Machine-learning estimates (not simulated directly):

Co2CaPd3Sb4 (P-4m2) | ML-r2SCAN+rVV10 | ρ·λ: 22.5 ×10⁻¹⁶ Ω m²
LaMg3Ag2 (No. 194) | ML-DFT (r2SCAN) | ρ·λ: 15.4 ×10⁻¹⁶ Ω m²
RhGaGe (No. 216) | ML-DFT (r2SCAN) | ρ·λ: 7.7 ×10⁻¹⁶ Ω m²
CrPd20Ru3 (P-62m) | ML-DFT (r2SCAN) | ρ·λ: 12.9 ×10⁻¹⁶ Ω m²
MoCr5Fe6 (No. 10) | ML-DFT (r2SCAN) | ρ·λ: 17.1 ×10⁻¹⁶ Ω m²
MgCo4Pt6 (No. 121) | ML-DFT (r2SCAN) | ρ·λ: 14.2 ×10⁻¹⁶ Ω m²
V14Pd3Pt7S44 (No. 12) | ML-r2SCAN+rVV10 | ρ·λ: 78 ×10⁻¹⁶ Ω m²
Ti2Pd3Ge2 (No. 12) | ML-DFT (r2SCAN) | ρ·λ: 21.5 ×10⁻¹⁶ Ω m²
Ba3Cu3Ga (Cm) | ML-DFT (r2SCAN) | ρ·λ: 32.7 ×10⁻¹⁶ Ω m²
SrLaAgGe2Rh (No. 99) | ML-DFT (r2SCAN) | ρ·λ: 19.5 ×10⁻¹⁶ Ω m²
Mg7Ga4Ag4SnRh4 (No. 11) | ML-DFT (r2SCAN) | ρ·λ: 17.6 ×10⁻¹⁶ Ω m²
Y3MnCSb2 (No. 71) | ML-DFT (r2SCAN) | ρ·λ: 43.5 ×10⁻¹⁶ Ω m²